1. InNbMgEr (F-43m): ML-DFT (r2SCAN) interband ε2 (1 eV) 34.0
2. Rh2PtPd (P4/mmm), (100) surface: ML-DFT (r2SCAN) tensile surface stress averaged over directions 2.02 N/m
3. LiCa2Ge2 (C2/m): ML-DFT (r2SCAN) elastic constant (C44) 37.9 GPa
4. La3Ca4Ge4C3 (Immm): ML-DFT (r2SCAN) resistivity times mean free path along worst axis 211 ×10⁻¹⁶ Ω m²